Within ML-r2SCAN+U, Mn2KFr2F7 (I4/mmm) is found to have a log-log slope of magnetic moment versus volume of 0.0.

LaIrPd (Imma) was studied in ML-r²SCAN, where its log-log slope of magnetic moment versus volume equals 5.4.

Within ML-r2SCAN+U, ZnMo2O5 (P3m1) is found to have a log-log slope of magnetic moment versus volume of 0.4.

Pd16NiCu (Ama2) was studied in ML-r²SCAN, where its log-log slope of magnetic moment versus volume equals 0.6.

Within ML-r2SCAN+U, TiCuO3 (P1) is found to have a log-log slope of magnetic moment versus volume of 0.2.

NiLuCrO4 (Imma) was studied in ML-r2SCAN+U, where its log-log slope of magnetic moment versus volume equals 0.2.

melilite-type CoSr2Ge2O7 was studied in ML-r2SCAN+U, where its log-log slope of magnetic moment versus volume equals 0.0.

Within ML-r²SCAN, VMnPdPt (Pmmm) is found to have a log-log slope of magnetic moment versus volume of 0.8.

Within ML-r²SCAN, Fe9SnGe2Ru12 (P6/mmm) is found to have a log-log slope of magnetic moment versus volume of 0.8.

C2H8Mn3O10S2 (P21/c) was studied in ML-r2SCAN+rVV10, where its log-log slope of magnetic moment versus volume equals 0.0.

Within ML-r2SCAN+rVV10, LaMo2O7(O3) (P21/m) is found to have a log-log slope of magnetic moment versus volume of 0.1.

AlCo2ScY (Imm2) was studied in ML-r²SCAN, where its log-log slope of magnetic moment versus volume equals 3.3.

CoLaGe3 (I4mm) was studied in ML-r²SCAN, where its log-log slope of magnetic moment versus volume equals 5.6.

Within ML-r²SCAN, InCo2Ga2N (I4/mmm) is found to have a log-log slope of magnetic moment versus volume of 3.5.

CuCo2Cr8MgO16 (I-4m2) was studied in ML-r2SCAN+U, where its log-log slope of magnetic moment versus volume equals 0.2.

ZnRuLiSb (Cmcm) was studied in ML-r²SCAN, where its log-log slope of magnetic moment versus volume equals 4.5.

Zr2Ni3CuAl2 (P2/m) was studied in ML-r²SCAN, where its log-log slope of magnetic moment versus volume equals 2.4.

Ni5Cu2V3P6O29 (P-1) was studied in ML-r2SCAN+U, where its log-log slope of magnetic moment versus volume equals 0.1.

WCu2O5 (C2/m) was studied in ML-r²SCAN, where its log-log slope of magnetic moment versus volume equals 0.0.

Within ML-r²SCAN, Ag2IrLa6 (P21/c) is found to have a log-log slope of magnetic moment versus volume of 2.8.

HfSc2Ru2 (I4/mmm) was studied in ML-r²SCAN, where its log-log slope of magnetic moment versus volume equals 0.8.

Within ML-r²SCAN, SnIrNiMg (Cm) is found to have a log-log slope of magnetic moment versus volume of 4.1.

Within ML-r2SCAN+rVV10, SnCrSe3 (P21/m) is found to have a log-log slope of magnetic moment versus volume of 0.3.

Ni2AsSe3 (P-3m1) was studied in ML-r2SCAN+rVV10, where its log-log slope of magnetic moment versus volume equals 2.0.

Within ML-r2SCAN+U, Co3As2O8 (Cmc21) is found to have a log-log slope of magnetic moment versus volume of 0.0.

Within ML-r2SCAN+U, Cr2Y3DySe3O18 (P-31c) (remark: 4f moments left out) is found to have a log-log slope of magnetic moment versus volume of 0.2.

Within ML-r2SCAN+U, Ti2Ce2O7 (P21/c) is found to have a log-log slope of magnetic moment versus volume of 0.1.

Mn8Mo3Ta (P3m1) was studied in ML-r²SCAN, where its log-log slope of magnetic moment versus volume equals 1.9.

Cu2Ni7 (P-31m) was studied in ML-r²SCAN, where its log-log slope of magnetic moment versus volume equals 1.0.

Within ML-r2SCAN+U, CuBa3Sb2O9 (P-3m1) is found to have a log-log slope of magnetic moment versus volume of 0.1.

CaY8Ni3F32 (C2/m) was studied in ML-r2SCAN+U, where its log-log slope of magnetic moment versus volume equals -0.1.

Within ML-r²SCAN, Zr12CdIn6Ni (F-43m) is found to have a log-log slope of magnetic moment versus volume of 3.6.